{"formula": "Sr29.4Y16.5O54.1 glass", "xc": "ML-r2SCAN+rVV10", "remark": "a learned potential made the glass", "formation energy [eV/atom]": -3.26}
{"formula": "Sr27.3La18.2O54.5 glass", "xc": "ML-r2SCAN+rVV10", "remark": "a learned potential made the glass", "formation energy [eV/atom]": -3.20}
{"formula": "Hf26.6Ta3.7Al3O66.8 glass", "xc": "ML-r2SCAN+rVV10", "remark": "a learned potential made the glass", "formation energy [eV/atom]": -3.61}
{"formula": "titanium-gallium-selenium glass (18 at.% Ti, 11 at.% Ga and 71 at.% Se)", "xc": "ML-r2SCAN+rVV10", "remark": "a learned potential made the glass", "formation energy [eV/atom]": -0.68}
{"formula": "Ta11.3W9.8Y8.6O70.4 glass", "xc": "ML-r2SCAN+rVV10", "remark": "a learned potential made the glass", "formation energy [eV/atom]": -2.94}
{"formula": "iron-zirconium-tantalum-boron glass (81 at.% Fe, 5 at.% Zr, 4 at.% Ta and 10 at.% B)", "xc": "ML-DFT-r2SCAN", "remark": "a learned potential made the glass", "formation energy [eV/atom]": 0.07}
{"formula": "gallium-selenium glass (21 at.% Ga and 79 at.% Se)", "xc": "ML-r2SCAN+rVV10", "remark": "a learned potential made the glass", "formation energy [eV/atom]": -0.25}
{"formula": "Mg14.3Hf13.9Ta8.4O63.3 glass", "xc": "ML-r2SCAN+rVV10", "remark": "a learned potential made the glass", "formation energy [eV/atom]": -3.31}